Wherever a method is named below, the value is a machine-learned estimate of what it would give, not a calculation or measurement. Some random noise has been added.

The estimated r2SCAN functional places the minimum segregation energy (interface minus semiconductor interior, at the most favourable site) for the Ni2B/Ge(111) heterointerface hosting Bi substituting for Ge (remark: an idealized interface) at -1.20 eV.
The predicted segregation energy (dopant energy at the best interface site minus that inside the semiconductor) for the TaC (rock salt)/Si(001) interface with an interstitial N atom (remark: an idealized interface), using estimated r2SCAN, is -2.35 eV.
The estimated r2SCAN data give the minimum segregation energy (interface minus semiconductor interior, at the most favourable site) for one F atom in an interstitial position at the interface of Si(001) with an overlayer of CuTe (relaxed from COD 1526237) (remark: an idealized interface) as about -1.0 eV.
The estimated r2SCAN interface segregation energy for one Nb atom in an interstitial position at the interface of Si(111) with an overlayer of IrGa (relaxed from COD 1523837) (remark: an idealized interface) is -2.5 eV.
The entry for Cd (hcp) on Si(111) with the Zr interstitial at the interface (remark: an idealized interface) records the estimated r2SCAN solute segregation energy (energy with the dopant at its preferred interface site less that with it in the semiconductor) as -1.7 eV.
With estimated r2SCAN, the energy of segregation (dopant at the optimal interface site minus dopant in the semiconductor) for interstitial Sc where CuAl2 meets Si(001) (remark: an idealized interface) is -2.0 eV.
The estimated r2SCAN data give the segregation energy (best interface site versus semiconductor bulk, negative values favour pile-up) for an extra Nb atom between lattice sites where TaAl3 meets Si(001) (remark: an idealized interface) as -2.5 eV.
The value we adopt for the estimated r2SCAN segregation energy (final minus initial energy as the dopant leaves the semiconductor interior for the best interface site) of HfGa3 on Si(110) with interstitial Zn at the interface (remark: an idealized interface) is -2.2 eV.
Estimated r2SCAN | Te substituting for Ge located at the Ge(001)/Mo8P5 boundary (remark: an idealized interface) | segregation energy per atom (most stable interface position minus a position inside the semiconductor) | -2.5 eV
What does estimated r2SCAN give for the segregation energy (negative when the best interface site is more stable than a site inside the semiconductor) of a substitutional B atom where PtTe2 meets Si(110) (remark: an idealized interface)? about -0.5 eV.
